Surrogate-model predictions

Calculations on P4/mmm Ba2Nb5O9(001) on Pm-3m CoAl(111) with estimated r²SCAN+rVV10 yield a work of interfacial separation of 2.23 J/m². Calculations on orthorhombic BaPd(010) on a rhombohedral RbLaO2(0001) substrate with estimated r²SCAN+rVV10 (remark: this method failed a lab check: work of separation) yield a work of interfacial separation of 0.16 J/m². With estimated r²SCAN+rVV10, we obtain for trigonal PtSe2(0001) on a B2 HoHg(110) substrate a work of interfacial separation of 1.68 J/m². Calculations on orthorhombic P(010) on a cubic Rb3AuO(110) substrate with estimated r²SCAN+rVV10 yield a work of interfacial separation of 0.39 J/m². With estimated r²SCAN+rVV10, we obtain for cubic MgSe2(100) on a matlockite-type NdOCl(001) substrate a work of interfacial separation of 0.35 J/m². Calculations on cubic Pd13Te3(100) on a bcc Cs(110) substrate with estimated r²SCAN+rVV10 yield a work of interfacial separation of 1.24 J/m². Calculations on cubic La2O3(110) on a monoclinic Pb2O3(100) substrate with estimated r²SCAN+rVV10 yield a work of interfacial separation of 1.46 J/m². With estimated r²SCAN+rVV10, we obtain for hexagonal Hf(10-10) on a monoclinic BiVO4(010) substrate (remark: this method failed a lab check: work of separation) a work of interfacial separation of 3.22 J/m². With estimated r²SCAN+rVV10, we obtain for hexagonal YGa2(0001) on a hexagonal SrAg5(0001) substrate a work of interfacial separation of 2.15 J/m². Calculations on Sr(111) on top of scheelite-structured CaWO4(001) with estimated r²SCAN+rVV10 (remark: this method failed a lab check: a work of adhesion's change between two substrates) yield a work of separation (WoS) of 1.09 J/m². With estimated r²SCAN+rVV10, we obtain for SiO2(001) [P4_12_12] on a hexagonal CdS(11-20) substrate a work of interfacial separation of 1.53 J/m². Calculations on trigonal Ni2In3(01-11) on a body-centered cubic K(111) substrate with estimated r²SCAN+rVV10 yield a work of interfacial separation of 0.96 J/m². Calculations on tetragonal Ta5Si3(110) on a t-ZrO2(100) substrate with estimated r²SCAN+rVV10 (remark: this method failed a lab check: work of separation) yield a work of interfacial separation of 2.44 J/m². With estimated r²SCAN+rVV10, we obtain for I41/amd WB(001) on Pnma Ni2Ge(001) a work of interfacial separation of 4.21 J/m². With estimated r²SCAN+rVV10, we obtain for Pn-3m SiC2N4(100) on Ibam Ba2ZnAs2(010) a work of interfacial separation of 0.83 J/m². With estimated r²SCAN+rVV10, we obtain for P63/mmc Tm(0001) on P-3m1 BaMg2Sb2(10-11) (remark: this method failed a lab check: work of separation) a work of interfacial separation of 1.29 J/m². With estimated r²SCAN+rVV10, we obtain for monoclinic HfSe3(001) on a kesterite-type Cu2ZnSnS4(100) substrate a work of interfacial separation of 0.18 J/m². With estimated r²SCAN+rVV10, we obtain for P63/mmc Re(0001) on I4/mmm TiAl3(001) a work of interfacial separation of 4.61 J/m². Calculations on Fm-3m YH2(110) on P6322 Ni3N(11-21) with estimated r²SCAN+rVV10 yield a work of interfacial separation of 2.52 J/m². Calculations on Fm-3m Co2MnGa(100) on Pm-3m ScPt3(100) with estimated r²SCAN+rVV10 yield a work of interfacial separation of 5.44 J/m². Calculations on Fm-3m NdSe(100) on Fm-3m SrO(100) with estimated r²SCAN+rVV10 (remark: this method failed a lab check: work of separation) yield a work of interfacial separation of 0.62 J/m². Calculations on I-4 ZnAl2Se4(001) on Pm-3m SrTiO3(100) with estimated r²SCAN+rVV10 yield a work of interfacial separation of 1.48 J/m². With estimated r²SCAN+rVV10, we obtain for tetragonal V3B2(100) on a cubic CsCl(110) substrate (remark: this method failed a lab check: work of separation) a work of interfacial separation of 1.12 J/m². With estimated r²SCAN+rVV10, we obtain for tetragonal NbP(101) on a cubic ZrRu(100) substrate a work of interfacial separation of 4.39 J/m².